A machine-learned model estimated all of the following values to approximate the stated functional; they are not calculations or measurements. Some random noise has been added.

With the ML-estimated HSE06 hybrid DFT functional, the binding energy (separated minus paired, all defects neutral) for Si substituting for Se with an adsorbed vanadium atom as its nearest neighbour in single-layer WSe<sub>2</sub> works out to 1.5 eV.
Within ML-estimated r2SCAN meta-GGA, the interface segregation energy (lowest-energy interface site minus semiconductor bulk site) for the Mg_Si substitutional defect placed at the TaN (rock salt)-on-Si(111) interface (remark: an idealized interface) comes to -3.9 eV.
For Cu(111) bonded to Ti-terminated TiB<sub>2</sub>(0001) with 5.6 Cl atoms per square nanometre in between (remark: this method has passed no lab check, and failed one on pairs that react), ML-estimated r2SCAN+rVV10 gives the relaxed film-substrate work of separation as 0.28 J m-2.
The ML-estimated r2SCAN meta-GGA value of the interfacial work of separation (both surfaces relaxed, impurity retained by the one that binds it more strongly) for a layer of Ca(111) on a substrate of Sc<sub>2</sub>O<sub>3</sub>(110) with 2.2 atoms of C per square nanometre sandwiched between them (remark: not checked against measurements) is about 0.81 J m-2.
